Machine-learning estimates, not calculations

formula, functional, remark, result
Ni3Sn4(001) (C2/m) grown on Fe4N(110) (Pm-3m), ML-r²SCAN+rVV10, -, interface separation energy 3.05 J/m^2
Sb(0001) on ZnF2(110) (rutile structure), ML-r²SCAN+rVV10, this method failed a lab check: a work of adhesion's change between two substrates, work of interfacial separation per unit area 0.33 J/m^2
P-3m1 Er2O2Se(0001) on I4/mmm Cs2HgO2(101), ML-r²SCAN+rVV10, -, interface separation energy 0.22 J/m^2
Ni3Ge(111) (Pm-3m) grown on WC(11-20) (P-6m2), ML-r²SCAN+rVV10, -, interface separation energy 4.19 J/m^2
CrGeTe3(0001) (R-3) grown on RbDyO2(0001) (R-3m), ML-r²SCAN+rVV10, -, interface separation energy 0.29 J/m^2
K2HgO2(001) (I4/mmm) grown on Si(111) (Fd-3m), ML-r²SCAN+rVV10, -, interface separation energy 0.44 J/m^2
Pnma Pt2Ge3(100) on Pm-3m PrMg(110), ML-r²SCAN+rVV10, -, interface separation energy 2.9 J/m^2
Ru5Si3(010) (Pbam) grown on In(110) (I4/mmm), ML-r²SCAN+rVV10, -, interface separation energy 2.49 J/m^2
TaAs(103) (I41md) grown on YZn(100) (Pm-3m), ML-r²SCAN+rVV10, -, interface separation energy 2.79 J/m^2
Co(111) (Fm-3m) grown on Na(110) (Im-3m), ML-r²SCAN+rVV10, -, interface separation energy 1.5 J/m^2
Nb(110) (Im-3m) grown on Ni3S2(01-12) (R32), ML-r²SCAN+rVV10, -, interface separation energy 3.51 J/m^2
CuSe2(101) (Pnnm) grown on AgGaSe2(101) (I-42d), ML-r²SCAN+rVV10, this method failed a lab check: work of separation, interface separation energy 0.38 J/m^2
Ta2GaC(0001) (P63/mmc) grown on BeO(0001)A (P63mc), ML-r²SCAN+rVV10, this method failed a lab check: work of separation, interface separation energy 3.15 J/m^2
Ti3B4(001) (Immm) grown on LaFeO3(100) (Pnma), ML-r²SCAN+rVV10, this method failed a lab check: work of separation, interface separation energy 2.79 J/m^2
CoAl(110) (Pm-3m) grown on Sr2TiO4(001) (I4/mmm), ML-r²SCAN+rVV10, this method failed a lab check: work of separation, interface separation energy 0.9 J/m^2
CoGa(110) (Pm-3m) grown on Pr2O2Se(0001) (P-3m1), ML-r²SCAN+rVV10, this method failed a lab check: work of separation, interface separation energy 1.05 J/m^2